Surrogate-model predictions

compound & symmetry & system & functional & remark & result \\
\hline
monoclinic HfO$_{2}$ & - & H$_{\mathrm{i}}$-Ni$_{\mathrm{i}}$ & ML-HSE06 & shallow levels aren't counted & (+2/+1) level relative to the valence band maximum 2.87 eV \\
3C-SiC & F-43m & P on Si's site next to Ru on C's site & ML-HSE06 & - & binding energy E$_{b}$ (isolated defects minus complex) for P$_{\mathrm{Si}}^{+1}$ + Ru$_{\mathrm{C}}^{+2}$ -> (P$_{\mathrm{Si}}$–Ru$_{\mathrm{C}}$)$^{+3}$ -0.57 eV \\
argutite (GeO$_{2}$) & - & Cl$_{\mathrm{i}}$-Cr$_{\mathrm{i}}$ & ML-predicted HSE06 & shallow levels aren't counted & (+1/0) level's depth below the conduction band minimum 0.75 eV \\
alpha-quartz SiO$_{2}$ & P3$_{2}$21 & Na$_{\mathrm{Si}}$-Zr$_{\mathrm{Si}}$ & estimated HSE06 & shallow levels aren't counted & (0/-1) level relative to the valence band maximum 1.77 eV \\
HfZrO$_{4}$ & Pc & Ga$_{\mathrm{Hf}}$-Li$_{\mathrm{i}}$, ordered arrangement of the alloy atoms & ML-predicted HSE06 & shallow levels aren't counted & (+1/0) level's depth below the conduction band minimum 4.97 eV \\
rutile TiO$_{2}$ & - & Co diffusing interstitially, doubly positive & surrogate r2SCAN & - & migration barrier 0.9 eV \\
hafnon (HfSiO$_{4}$) & - & Fe$_{\mathrm{Hf}}$-Ge$_{\mathrm{Si}}$ & estimated HSE06 & - & binding energy E$_{b}$ (isolated defects minus complex) for Fe$_{\mathrm{Hf}}^{0}$ + Ge$_{\mathrm{Si}}^{0}$ -> (Fe$_{\mathrm{Hf}}$–Ge$_{\mathrm{Si}}$)$^{0}$ 0.14 eV \\
monoclinic ZrO$_{2}$ & - & Y$_{\mathrm{Zr}}$-O$_{\mathrm{i}}$ & ML-HSE06 & - & binding energy E$_{b}$ (isolated defects minus complex) for Y$_{\mathrm{Zr}}^{0}$ + O$_{\mathrm{i}}^{+2}$ -> (Y$_{\mathrm{Zr}}$–O$_{\mathrm{i}}$)$^{+2}$ 0.77 eV \\
β-Ga$_{2}$O$_{3}$ & - & diffusion of the Se$_{\mathrm{O}}$-V$_{\mathrm{O}}$ complex, doubly positive & ML-r2SCAN & - & migration barrier 2.29 eV \\
w-AlN & - & Ca$_{\mathrm{Al}}$-Sr$_{\mathrm{Al}}$ & estimated HSE06 & - & binding energy E$_{b}$ (isolated defects minus complex) for Ca$_{\mathrm{Al}}^{-1}$ + Sr$_{\mathrm{Al}}^{-1}$ -> (Ca$_{\mathrm{Al}}$–Sr$_{\mathrm{Al}}$)$^{-2}$ -0.49 eV \\
c-Si & - & Cu$_{\mathrm{i}}$-Li$_{\mathrm{i}}$ & estimated HSE06 & - & binding energy E$_{b}$ (isolated defects minus complex) for Fermi level in the middle of the gap -0.23 eV \\
wurtzite GaN & - & Fe$_{\mathrm{Ga}}$-Mn$_{\mathrm{Ga}}$ & ML-estimated HSE06 & - & binding energy E$_{b}$ (isolated defects minus complex) for Fe$_{\mathrm{Ga}}^{0}$ + Mn$_{\mathrm{Ga}}^{0}$ -> (Fe$_{\mathrm{Ga}}$–Mn$_{\mathrm{Ga}}$)$^{0}$ 0.22 eV \\